Estimates, from a fitted model

Table. ML-estimated static dielectric constant.
Li2S4W4O25: 11.9
PrSiNO6: 9.5
lanthanum manganese nickel selenide (La2MnNiSe6): 22.7
barium telluride (Ba0.04Te0.96): 54
europium hafnium nitride (EuHf6N9): 37.2
NaPS3: 8.5
Ta3Cl8: 6.3
Ba4CsTa3O12: 32.4
CuTeSO6 (P21212, #18): 9.2
Sb2MnPtO6: 15.3
Sr4ZnO6: 12.7
lead titanium tin oxide (PbTi0.82Sn0.18O3): 178
MgZr2P2O10: 9.7
K2AgTbV2O8: 10.8
Sr4Ta2O9 (P-3c1): 14.1
InRhO3: 14.7
Bi2Te4Mo3O14: 23.3
Sr3Ga13SbO25: 10.9
Ba3Re2GeO9: 16.4
RbSiScO4: 9.4
LiCe6EuGeO13: 18.9
sodium magnesium nitride (NaMgN): 11.4
Sr2Cr2O5: 12.4
Cd3Si0.4H2CSe0.6O8: 10.7